Estimates, from a fitted model

Columns: ML-estimated hardness [GPa]; ML-estimated melting temperature [K]
CeHoPtSe₃: 2.69 1713
Fe₀.₉₁Co₀.₀₉B: 15.3 1803
europium digermanide: 2.27 1318
Zr₃O₄: 12.9 2281
Sr₂Ta₂AlNi₂C₅: 9.8 1839
Fe₀.₉Ni₀.₁As: 8.0 1207
Ta₀.₉Mn₂.₁: 9.5 1865
La₆O₂₃: 3.77 1382